Machine-learning estimates

Crystal & Symmetry & Case & Functional & Remark & Result \\
\hline
Sc2TeS2 & Immm & - & ML-r2SCAN & - & electronic part of the relative permittivity at the r²SCAN level 8.3 \\
CdInPSe & R3m & - & ML-r2SCAN+rVV10 & - & bulk modulus B_0 61 GPa \\
BaRh6As4 & P-6m2 & - & ML-r2SCAN & - & free-carrier plasma frequency 2.94 eV \\
Pt with Rh in solid solution (750 K) & - & - & ML-r2SCAN & - & grain-boundary segregation free energy ΔG_seg 0.06 eV \\
orthorhombic NaMgF3(010)/tetragonal ZnSnP2(100) & - & - & ML-r2SCAN+rVV10 & this method failed a lab check & interfacial work of separation 0.34 J/m^2 \\
nickel cobaltite & Pnma & - & ML-r2SCAN+U & - & m_e* 2.12 m₀ \\
cubic Pt(111)/hexagonal CdS(10-10) & - & - & ML-r2SCAN+rVV10 & this method failed a lab check & interfacial work of separation 1.62 J/m^2 \\
junction between InAs and CdS1−xSex (x = 0.3125) grown on InAs(001) & - & - & ML-HSE06+SOC & this method failed a lab check & valence band lineup (InAs measured from CdS0.6875Se0.3125) 0.98 eV \\
amorphous Zr43Sb31Si26 & - & - & ML-r2SCAN+rVV10 & a learned potential made the glass & mass per unit volume 6.01 g cm⁻³ \\
Au(100)–1L-MoSSe (S side down) interface & - & - & ML-r2SCAN+rVV10 with HSE06 band edges & this method failed a lab check & n-type Schottky barrier height 0.51 eV \\
LiCa2SbO & P4/mmm & - & ML-r2SCAN & - & electronic part of the relative permittivity at the r²SCAN level 8.1 \\
junction between InxAl1−xP (x = 0.5) and In0.125Ga0.875As0.875Sb0.125 grown on GaAs(001) & - & - & ML-HSE06+SOC & this method failed a lab check & conduction band lineup (In0.125Ga0.875As0.875Sb0.125 measured from In0.5Al0.5P) -0.28 eV \\
BaSb2F12 & P-1 & interstitial F & ML-HSE06 & further charges may be stable & acceptor ionization energy (−/0) 3.04 eV \\
BiSb7O19 & Pc & - & ML-r2SCAN & - & predicted bandgap 1.98 eV \\
Ir(111) on a LiTaO3(10−10) (lithium niobate structure) substrate & - & - & ML-r2SCAN+rVV10 with HSE06 band edges & - & n-type Schottky barrier height 1.98 eV \\
IrY & P6/mmm & - & ML-r2SCAN+rVV10 & - & shear modulus G 48.9 GPa \\
junction between β-AlGaO3 and β-AlInxGa1−xO3 (x = 0.5) grown on β-AlIn0.25Ga0.75O3(010) & - & - & an ML model of a dielectric-dependent hybrid+SOC & this method failed a lab check & conduction band lineup (β-AlIn0.5Ga0.5O3 measured from β-AlGaO3) -1.11 eV \\
Sn3Zn/a-Al2O3 stack & - & - & ML-r2SCAN & a learned potential made the glass; this method failed a lab check & gate electrode EWF 4.22 eV \\
Ba2CaPdO6 & P-43m & Pd and Ba on each other's sites, charge: 0 & ML-r2SCAN & - & formation energy of a pair of neighbouring anti-site defects 4.77 eV \\
TaTl3O7 & C2221 & - & ML-r2SCAN & - & α_V/3 at room temperature 6.2 10⁻⁶/K \\
K3As11 & Cm & - & ML-HSE06 & - & predicted bandgap 1.70 eV \\
glassy In2O3–HfO2–Al2O3–ZnO (40.9 mol% In2O3, 39.4 mol% HfO2, 10.6 mol% Al2O3, 9.1 mol% ZnO) & - & - & ML-r2SCAN & a learned potential made the glass & static dielectric constant 16.0 \\
TlRb3I4(114) & I4/mmm & - & ML-r2SCAN+rVV10 & - & surface energy γ 0.22 J/m^2 \\
amorphous La70Y16B14 oxynitride with 10% N & - & - & ML-r2SCAN+rVV10 & a learned potential made the glass & Young modulus 78 GPa \\